Estimated by a model fitted to DFT

## I4/mmm WSi2(001) on R-3m As(0001)
ML-r²SCAN+rVV10 results
work per unit area to separate the interface into two free surfaces: 1.1 J/m^2

## tetragonal Ba$_{2}$HfS$_{4}$(110) covered by hexagonal YCu$_{5}$(11$\bar{2}$1)
ML-r²SCAN+rVV10 results
remark: this method failed a lab check: work of separation
work per unit area to separate the interface into two free surfaces: 1.3 J/m^2

## Pd(111) on Al-ended Ti2AlN(0001) (211 MAX structure)
ML-r²SCAN+rVV10 results
remark: this method has passed no lab check, and failed one on pairs that react
reversible work per unit area to separate the interface into two free surfaces: 4.6 J/m^2

## double perovskite Ca$_{3}$WO$_{6}$(001) covered by rock-salt KH(110)
ML-r²SCAN+rVV10 results
work per unit area to separate the interface into two free surfaces: 0.8 J/m^2

## tetragonal InGaP$_{2}$(112) [zincblende (110)] covered by cubic Li$_{2}$S(110)
ML-r²SCAN+rVV10 results
work per unit area to separate the interface into two free surfaces: 1.2 J/m^2

## Fddd TiSi2(111) on P-6m2 WN(10-10)
ML-r²SCAN+rVV10 results
work per unit area to separate the interface into two free surfaces: 1.3 J/m^2

## orthorhombic PtGe(011) covered by tetragonal ZrH$_{2}$(101)
ML-r²SCAN+rVV10 results
work per unit area to separate the interface into two free surfaces: 2.3 J/m^2

## rhombohedral Sr$_{3}$P$_{2}$O$_{8}$(01$\bar{1}$2) covered by fcc Pt(111)
ML-r²SCAN+rVV10 results
remark: this method failed a lab check: work of separation
work per unit area to separate the interface into two free surfaces: 0.9 J/m^2